Compound; Symmetry; System; Functional; Formation energy [eV]
LaNiPdSb₂; P4/nmm; neutral Sb vacancy defect, Sb-rich; ML-DFT (r2SCAN); 1.79